RbDySe2 [R-3m]; ML-r2SCAN+rVV10; total (electronic + ionic) dielectric constant: 11.3
CaCl2 [Fm-3m]; ML-PBE0; total (electronic + ionic) dielectric constant: 8.4
NiMo2O6 [Pbcn]; ML-r2SCAN+U and HSE06; total (electronic + ionic) dielectric constant: 19.1
HGdF4 [I41/a]; ML-r2SCAN and HSE06; total (electronic + ionic) dielectric constant: 9.0
Ba4PtO6 [R-3c]; ML-DFT-r2SCAN; total (electronic + ionic) dielectric constant: 17.5
NaLiTi4In2O12 [P-1]; ML-r2SCAN and HSE06; total (electronic + ionic) dielectric constant: 20.2
Cd2Fe3VO8 [C2/m]; ML-r2SCAN+U and HSE06; total (electronic + ionic) dielectric constant: 15.3
Mg2GaPaO6 [R3]; ML-r2SCAN, with HSE06's ε∞; total (electronic + ionic) dielectric constant: 16.2
Rb2Se5 [P212121]; ML-r2SCAN and r2SCAN+rVV10; total (electronic + ionic) dielectric constant: 8.5
Ba2LaBiO6 [C2/m]; ML-DFT-r2SCAN; total (electronic + ionic) dielectric constant: 24.3
Ca2BiCrO6 [C2/m]; ML-r2SCAN+U and HSE06; total (electronic + ionic) dielectric constant: 20.6
Ac2NiZrO6 [P21/c]; ML-r2SCAN+U and HSE06; total (electronic + ionic) dielectric constant: 25.1
CaSiN2 [Cmce]; ML-r2SCAN and HSE06; total (electronic + ionic) dielectric constant: 14.7
SrGe2O2N2 [R3c]; ML-DFT-r2SCAN; total (electronic + ionic) dielectric constant: 11.5
Na2FeO4 [Cmcm]; ML-r2SCAN+U and HSE06; total (electronic + ionic) dielectric constant: 7.3
Li4PaSe4 [P-42m]; ML-r2SCAN and r2SCAN+rVV10; total (electronic + ionic) dielectric constant: 10.3
Ca2NbSeO6 [P21/c]; ML-r2SCAN+U and HSE06; total (electronic + ionic) dielectric constant: 35.0
Rb2Mg3P2S3O4 [Cm]; ML-r2SCAN+rVV10; total (electronic + ionic) dielectric constant: 6.7
C14H16N2OS [P21]; ML-r2SCAN and r2SCAN+rVV10; total (electronic + ionic) dielectric constant: 3.77
BaBiScZrO6 [Pmn21]; ML-DFT-r2SCAN; total (electronic + ionic) dielectric constant: 45.3
Ba2AuScO4 [P4/mmm]; ML-DFT-r2SCAN; total (electronic + ionic) dielectric constant: 19.4
As2O5 [Pnma]; ML-r2SCAN and r2SCAN+rVV10; total (electronic + ionic) dielectric constant: 8.7
K4Mo2O6S2·3H2O [C2/c]; ML-DFT-r2SCAN; total (electronic + ionic) dielectric constant: 6.8
RaZrO3 [Pbam]; ML-DFT-r2SCAN; total (electronic + ionic) dielectric constant: 54.3
BaAlH5 [P21/c]; ML-DFT-r2SCAN; total (electronic + ionic) dielectric constant: 12.1
CaLaGa3O7 [P21]; ML-DFT-r2SCAN; total (electronic + ionic) dielectric constant: 14.4
Mg(SO3)2·2H2O [P21/c]; ML-r2SCAN and r2SCAN+rVV10; total (electronic + ionic) dielectric constant: 4.90
Co3Fe8O14(OH)2 [Cm]; ML-r2SCAN+U, with HSE06's ε∞; total (electronic + ionic) dielectric constant: 13.5
Hf2SiSnGeO10 [P212121]; ML-DFT-r2SCAN; total (electronic + ionic) dielectric constant: 13.3
AuYTe2 [Pnma]; ML-r2SCANh; total (electronic + ionic) dielectric constant: 17.7
BaSi(LaS3)2 [R-3]; ML-r2SCANh; total (electronic + ionic) dielectric constant: 18.3
Co3O4(OH)2 [Pnma]; ML-PBEsol+U; total (electronic + ionic) dielectric constant: 13.0